Estimated by a model fitted to DFT

wurtzite ZnO, Sc on Zn's site next to interstitial Zn | ML-predicted HSE06 | binding energy (positive if they attract) (Fermi level at the conduction band's bottom): -0.26 eV
fluorite CaF2, complex of N occupying one F site and substitutional S on the F site at nearest-neighbour separation | ML-predicted HSE06 (remark: shallow levels aren't counted) | energy of the +1/0 transition below the conduction band bottom: 5.52 eV
hafnon, HfSiO4, diffusing Au interstitials [0] | ML-estimated r2SCAN | migration energy: 0.24 eV
BN, vacancy-mediated Re_B (V_B partner) in charge state +1, zinc-blende | estimated r2SCAN | activation energy for migration: 4.16 eV
fcc Pt, La substituting Pt and migrating via a Pt vacancy | ML-r2SCAN | rate-limiting migration barrier: 2.02 eV
wurtzite AlN, substitutional Fe on the Al site immediately neighbouring the N interstitial | ML-HSE06 | association energy for Fe_Al(0) + N_i(-1) → Fe_Al–N_i(-1): 0.95 eV
monoclinic HfO2 [P21/c], Mg on the Hf sublattice immediately neighbouring interstitial O | ML-estimated HSE06 | energy released by the reaction Mg_Hf(0) + O_i(0) → Mg_Hf–O_i(0): 1.41 eV
bixbyite In2O3, complex of Li substituting for In and a single Hf atom replacing In at nearest-neighbour separation | estimated HSE06 | binding energy (positive if they attract) (Hf_In(+1) + Li_In(-2) → Hf_In–Li_In(-1)): 1.02 eV
ZrSiO4 [I41/amd], Ge-on-Zr substitution adjacent to Nb substituting for Zr | estimated HSE06 | energy gain upon Ge_Zr(-2) + Nb_Zr(0) → Ge_Zr–Nb_Zr(-2): 0.2 eV
wurtzite GaN [P63mc], Na substituting for Ga next to a Na_Ga substitution | estimated HSE06 (remark: shallow levels aren't counted) | energy of the 0/-1 transition below the conduction band bottom: 2.07 eV
monoclinic ZrO2 [P21/c], interstitial F next to interstitial vanadium (V, which isn't a vacancy) | ML-predicted hybrid DFT (HSE06) (remark: shallow levels aren't counted) | (3+/2+) thermodynamic transition level above the valence band edge: 0.57 eV
cubic Sc2O3 [Ia-3], interstitial N next to interstitial vanadium (V, which isn't a vacancy) | surrogate DFT-HSE06 (remark: shallow levels aren't counted) | transition level below conduction band (+5/+4): 4.82 eV
4H-SiC, Ge at a site normally held by Si and one Ag atom in place of a host Si atom side by side | ML-estimated HSE06 (remark: shallow levels aren't counted) | -2/-3 ionization level above the VBM: 2.45 eV
HfZrO4 [Pc], N on O's site next to Y on Zr's site, an ordered alloy | ML-predicted HSE06 | binding energy (Fermi level at mid-gap): -0.38 eV
C54 TiSi2, vacancy-mediated W_Si (V_Si partner) | ML-r2SCAN | migration barrier: 1.71 eV
rock-salt MgO, mobile interstitial Fe carrying total charge +1 | estimated r2SCAN | diffusion barrier: 0.35 eV
α-Al2O3, Sr on Al's site next to Te on O's site | ML-HSE06 | Fermi-level-dependent binding energy at the conduction band's bottom: 0.54 eV
germanium, vacancy-assisted Ga on Ge sites (with V_Ge) with charge -1 | ML-estimated r2SCAN | migration barrier: 0.97 eV
diamond (C), nearest-neighbor pair of tin on the carbon site and silicon substituting for carbon | ML-predicted HSE06 | binding energy (positive if they attract) (Si_C(0) + Sn_C(0) → Si_C–Sn_C(0)): -3.18 eV
bulk 2H-WSe2, Nb_W-Ta_W pair | estimated HSE06 | complex binding energy for total charge -1: -0.2 eV
silicon, first-neighbour pair formed by the Fe interstitial and a single Cl interstitial | estimated HSE06 (remark: shallow levels aren't counted) | ε(+1/0) measured down from the conduction band edge: 0.16 eV
InGaZnO4 [P2/m], As_Zn-V_In pair, an ordered alloy | estimated HSE06 | binding energy of the 0 complex: 3.09 eV
GaAs [F-43m], Co migration by the interstitial mechanism, zinc-blende, charge +3 | ML-r2SCAN | rate-limiting migration barrier: 1.09 eV
hexagonal La2O3 [P-3m1], single Fe atom replacing La in the first coordination shell of the N-on-O substitution | ML-estimated HSE06 (remark: shallow levels aren't counted) | +2/0 charge-state transition energy above the VBM: 2.22 eV